Machine-learning estimates, not calculations

diamond cubic Si (space group Fd-3m), complex of a vanadium interstitial and a Li interstitial
functional: ML-estimated HSE06
binding energy (positive if they attract) (between neutral defects): 0.65 eV